Estimates for ideal, clean interfaces

| Formula | Functional | Remark | Work of separation W_sep [J/m2] |
|---|---|---|---|
| YGe3(001) [Cmcm] on a GaGeTe(0001) [R-3m] substrate | ML-predicted r2SCAN+rVV10 | this method failed a lab check: work of separation | 0.43 |
| Cmcm CaAg(001) on P213 CoSi(100) | ML-predicted r2SCAN+rVV10 | - | 2.17 |
| P63/mmc Mg(0001) on P-3m1 Nd2O2S(0001) | ML-predicted r2SCAN+rVV10 | this method failed a lab check: work of separation | 0.7 |
| Ag2O(110) [Pn-3m] on a BAs(110) [F-43m] substrate | ML-predicted r2SCAN+rVV10 | - | 1.98 |
| Pnma NiGe(011) on P4/mmm TiAl(001) | ML-predicted r2SCAN+rVV10 | - | 4.08 |
| TiTc(110) [Pm-3m] on a Sr(10-11) [P6_3/mmc] substrate | ML-predicted r2SCAN+rVV10 | - | 1.81 |
| HfGe2(001) [Cmcm] on a MoO2(10-1) [P2_1/c] substrate | ML-predicted r2SCAN+rVV10 | - | 1.46 |
| F-43m BAs(110) on I41/a CaWO4(112) | ML-predicted r2SCAN+rVV10 | - | 0.56 |
| Ni(111) on BN(110) (zinc blende structure) | ML-predicted r2SCAN+rVV10 | this method failed its lab check | 2.12 |
| Ca4As2O(101) [I4/mmm] on an InPS4(100) [I-4] substrate | ML-predicted r2SCAN+rVV10 | - | 0.52 |
| Sn(100) on top of S-terminated Ti2SC(0001) | ML-predicted r2SCAN+rVV10 | this method has passed no lab check, and failed one on pairs that react | 1.09 |
| BaTe2(112) [I4/mcm] on a ScAlN2(110) [Pmc2_1] [wurtzite (10-10)] substrate | ML-predicted r2SCAN+rVV10 | - | 1.11 |
| Li2O(111) [Fm-3m] on a Na2HgO2(110) [I4/mmm] substrate | ML-predicted r2SCAN+rVV10 | - | 0.45 |
| Ca(110) [Fm-3m] on a MgGeP2(101) [I-42d] substrate | ML-predicted r2SCAN+rVV10 | this method failed a lab check: work of separation | 2.12 |
| YSi(010) [Cmcm] on a Co2MnGa(110) [Fm-3m] substrate | ML-predicted r2SCAN+rVV10 | - | 2.71 |
| Cmmm Ta5B6(010) on Fm-3m YP(100) | ML-predicted r2SCAN+rVV10 | - | 2.07 |